Properties predicted by machine learning for materials that may not exist.

FeNi3(100)/LuTaO4(11-1) junction / ML-r²SCAN+rVV10 (remark: this method failed a lab check) / work of separation per unit area 1.6 J/m²
AlAs0.1875Sb0.8125/In0.3125Al0.4375Ga0.25Sb on GaSb(001) / ML-HSE06+SOC (remark: this method failed a lab check) / valence band offset Ev(AlAs0.1875Sb0.8125) − Ev(In0.3125Al0.4375Ga0.25Sb) -0.4 eV
NaCeF4 (I41/amd) / ML-r²SCAN+U / predicted energy gap 1.9 eV
ScOF (R-3m), F_i diffusion, ion charge: -1, path: the easiest / ML-r²SCAN on a learned potential's paths / barrier height for migration 0.7 eV
amorphous SiAlBOxNy (Si:Al:B = 59:32:9, O:N = 48:52) / ML-r²SCAN+rVV10 (remark: a learned potential made the glass) / ΔEf -1.9 eV per atom
(0 0 1) NaSbTe3 surface (Pnma) / an ML model of the study of adsorption in HSE06 (starting from r²SCAN's structures) / HSE06 adsorption energy of CO -0.1 eV
amorphous Ge23Sb16Te61 / ML-r²SCAN with HSE06's shift (remark: a learned potential made the glass; this method failed a lab check) / predicted Tauc band gap 0.5 eV
SrSn4 (R-3m), Sn–Sr antisite pair, charge: 0 / ML-r2SCAN meta-GGA / site-exchange energy for two neighboring atoms 1.4 eV
BiAuP2S6 (R3) / ML-r²SCAN, quasi-harmonic to first order / direction-averaged linear expansion coefficient αL(300 K) computed with the r2SCAN functional 16 ×10⁻⁶ K⁻¹
amorphous NbZrBOxNy (Nb:Zr:B = 58:26:16, O:N = 80:20) / ML-r²SCAN+rVV10 (remark: a learned potential made the glass) / volumetric mass density 4.8 g/cc
Cd4BeSe5 (I-4), bromine dopant on a selenium site, in the growth that favours it most / ML-r²SCAN+rVV10 with HSE06 band edges (remark: further charges may be stable) / defect formation energy at mid-gap -0.1 eV
BaGe4O9 (P321), fluorine dopant on an oxygen site, in the growth that favours it most / ML-r²SCAN with HSE06 band edges (remark: further charges may be stable) / defect formation energy at mid-gap 0.0 eV
Cu2ZnSnSe4 (I-4), niobium dopant on a tin site / ML-HSE06 hybrid DFT (remark: further charges may be stable) / ε(0/1-) − Ev 0.9 eV
HfSiS(001)/Mg3Nb6O11(10-10) stack / ML-r²SCAN+rVV10 with HSE06 band edges (remark: this method failed a lab check) / Schottky barrier height for electrons 0.6 eV
amorphous Ag66Al29Sr5 oxide / ML-r2SCAN meta-GGA (remark: a learned potential made the glass) / static relative permittivity 14
Sc2S3 (Pnma), neutral scandium monovacancy, Sc-rich / ML-r²SCAN+rVV10 / formation enthalpy 7.5 eV
(14-50) Zr3Pt4 surface (R-3) / ML-r2SCAN meta-GGA / vacuum work function 4.1 eV
Pm-3m TbZn(100) on P42/mnm TaO2(100) / ML-r²SCAN+rVV10 (remark: this method failed a lab check) / work of separation per unit area 2.5 J/m²
Cu(100)/ML HfSe2 contact / ML-r²SCAN+rVV10 / unrelaxed work of adhesion 0.9 J/m²
ScAl3(100)/Zr(10-11) junction, fit 2 / ML-r²SCAN+rVV10 (remark: this method failed a lab check) / work of separation per unit area 3.4 J/m²
GePO3F (P21/c), native germanium interstitial / ML-DD-RSH-CAM (remark: further charges may be stable) / ε(0/1-) − Ev 4.8 eV
TlLaTe2 (R-3m) / ML-GW (G0W0 from r²SCAN) / predicted energy gap 1.9 eV
Ba4La6Te15Pd5 (Pnma) / ML-r²SCAN+rVV10 / predicted energy gap 0.5 eV
CaTiO3 (R-3c), (01-12) surface / ML-r2SCAN meta-GGA / surface energy per unit area 1.2 J/m²